Surrogate-model predictions

Q: What does estimated r²SCAN+rVV10 give for the orthorhombic NiFe2O4(100) [spinel (110)]/tetragonal PbTiO3(100) interface?
A: The work of separation is 1.53 J m-2.

Q: What does estimated r²SCAN+rVV10 give for the hexagonal MoN(10-10)/tetragonal HfSiS(001) interface?
A: The work of separation is 0.88 J m-2.

Q: What does estimated r²SCAN+rVV10 give for the hexagonal V2AlC(0001)/tetragonal PrOCl(001) interface (remark: this method failed a lab check: work of separation)?
A: The work of separation is 0.95 J m-2.

Q: What does estimated r²SCAN+rVV10 give for the hexagonal Be(10-10)/monoclinic Te2O5(001) interface (remark: this method failed a lab check: work of separation)?
A: The work of separation is 2.08 J m-2.